Task: estimate the ML-r²SCAN+rVV10 result for Zr$_{4}$Pt$_{7}$Zn$_{5}$ [Pm].
Answer: formation enthalpy -0.90 eV atom⁻¹

Q: What does an ML model of the study of adsorption in HSE06+D4 (starting from r²SCAN's structures) give for the (1 0 0) surface of Sr$_{2}$MgO$_{2}$(SO$_{4}$) [P2$_{1}$]?
A: The OH adsorption energy (HSE06+D4) is 1.09 eV.

Q: What does ML-r²SCAN+rVV10 give for the HfN(100)/h-BN monolayer junction?
A: The W$_{ad}$ (unrelaxed) is 0.54 J m-2.

Q: What does ML-RPBE give for the NaAgNi$_{2}$V$_{2}$O$_{8}$ (1 0 $\bar{1}$) surface [P2$_{1}$/m]?
A: The CO adsorption energy (RPBE) is -0.49 eV.